Task: estimate the ML-HSE06 result for PdInAlBr6 in P21/m.
Answer: predicted band gap 1.94 eV

Q: What does ML-HSE06 give for Ba2AgTaS6 in P-3m1, trigonal?
A: The predicted band gap is 0.03 eV.

Q: What does ML-HSE06 give for KV4O10 in Cmcm?
A: The predicted band gap is 0.06 eV.

Q: What does ML-HSE06 give for MnSi3PIrPtS in P21?
A: The predicted band gap is 0.95 eV.

Q: What does ML-HSE06 give for CuScSiTe3 in Cmcm, orthorhombic?
A: The predicted band gap is 0.16 eV.

Q: What does ML-HSE06 give for AuIr3 in P63/mmc, hexagonal?
A: The predicted band gap is 0.00 eV.

Task: estimate the ML-HSE06 result for AlSbP2Rh2O12 in C2, monoclinic.
Answer: predicted band gap 2.88 eV

Q: What does ML-HSE06 give for spinel HgIn2S4?
A: The predicted band gap is 1.41 eV.

Task: estimate the ML-HSE06 result for C6H8N2 in P21/c, monoclinic.
Answer: predicted band gap 4.32 eV

Task: estimate the ML-HSE06 result for MgAsSe3 in C2/m, monoclinic.
Answer: predicted band gap 2.12 eV

Q: What does ML-HSE06 give for Ca3GeO in C2/c?
A: The predicted band gap is 0.88 eV.

Q: What does ML-HSE06 give for Rb2CaP2O6 in R-3m?
A: The predicted band gap is 6.53 eV.

Task: estimate the ML-HSE06 result for K2TlGdI6 in C2, monoclinic.
Answer: predicted band gap 3.78 eV

Task: estimate the ML-HSE06 result for Ni5H11Br2NO2PtS in P1.
Answer: predicted band gap 2.63 eV

Task: estimate the ML-HSE06 result for Mn6Co4RhS2 in C2/m, monoclinic.
Answer: predicted band gap 0.00 eV

Q: What does ML-DD-r2SCANH with spin-orbit coupling give for MgPo(BO3)2 in R-3, rhombohedral?
A: The predicted band gap is 5.50 eV.

Q: What does ML-HSE06 give for BaW2O7 in I41/amd, tetragonal?
A: The predicted band gap is 3.29 eV.

Task: estimate the ML-HSE06 result for Li8Ta2PN7 in P2.
Answer: predicted band gap 2.74 eV

Q: What does ML-HSE06 give for SrLa2TiO6 in P21/c, monoclinic?
A: The predicted band gap is 4.89 eV.

Task: estimate the ML-HSE06 result for double perovskite Sr2CaIrO6.
Answer: predicted band gap 1.83 eV

Q: What does ML-HSE06 give for Ge32Te31O in Pm-3m, cubic?
A: The predicted band gap is 0.07 eV.

Task: estimate the ML-HSE06 result for ThTeSe in Pnma, orthorhombic.
Answer: predicted band gap 0.60 eV

Task: estimate the ML-HSE06 result for Li3Ag2F4 in P3m1.
Answer: predicted band gap 0.00 eV

Task: estimate the ML-HSE06 result for Hf2CuSb3 in P-4m2.
Answer: predicted band gap 0.00 eV

Task: estimate the ML-HSE06 result for Co3InPS2 in R-3m.
Answer: predicted band gap 0.00 eV

Q: What does ML-HSE06 give for LuYO2F2 in R-3, rhombohedral?
A: The predicted band gap is 6.69 eV.

Task: estimate the ML-HSE06+D3 result for Ca2Ba5Mg5O10(OH)2Cl2 in R3m, rhombohedral.
Answer: predicted band gap 4.89 eV

Q: What does ML-GW (G0W0@HSE06) give for Li3SrNiBi5 in P21/m, monoclinic?
A: The predicted band gap is 0.10 eV.

Task: estimate the ML-HSE06 result for ordered MgTe0.875S0.125 in F-43m, cubic.
Answer: predicted band gap 2.99 eV

Q: What does ML-DD-r2SCANH with spin-orbit coupling give for ZrCdS6 in Pm?
A: The predicted band gap is 2.14 eV.

Q: What does ML-HSE06 give for Na3Li3NdP3 in Pba2, orthorhombic (remark: 4f levels left out)?
A: The predicted band gap is 1.51 eV.

Task: estimate the ML-HSE06 result for LaYNb2O7 in Imma, orthorhombic.
Answer: predicted band gap 0.81 eV